# Approximate values from a learned model for materials that may not exist (not first-principles results)

| Crystal | Theory | Remark | Conduction-band offset (Zn$_{0.1875}$Mg$_{0.8125}$S$_{0.3125}$Se$_{0.6875}$ minus In$_{0.75}$Al$_{0.25}$P) [eV] |
|---|---|---|---|
| In0.75Al0.25P/Zn0.1875Mg0.8125S0.3125Se0.6875 on GaSb(001) | ML-HSE06 + spin-orbit coupling | this method failed a lab check | 0.44 |